Machine-learning estimates, not calculations

Within ML-estimated HSE06, Na in place of one Al atom beside substitutional Hf on the Al sublattice in corundum (Al2O3) is found to have a fixed-charge binding energy for Hf_Al(+1) + Na_Al(0) → Hf_Al–Na_Al(+1) of 0.64 eV.
An Ag atom occupying a Hf site next to a Na atom at an interstitial site in monoclinic HfO2 was studied in ML-HSE06 (remark: shallow levels aren't counted), where its -1/-2 charge-state transition energy above the VBM equals 1.7 eV.
Within ML-HSE06, Cu migration by the interstitial mechanism in SiC in F-43m (3C, charge +2) is found to have a diffusion barrier of 2.05 eV.
The Zn_Al-N_i pair in wurtzite AlN was studied in ML-HSE06, where its binding energy of the neutral pair equals 2.41 eV.
Within ML-estimated HSE06, a nitrogen vacancy complexed with vanadium in an interstitial position in beta-Si3N4 in No. 176 (remark: shallow levels aren't counted) is found to have a (2+/3+) triple donor level above the valence band of 0.53 eV.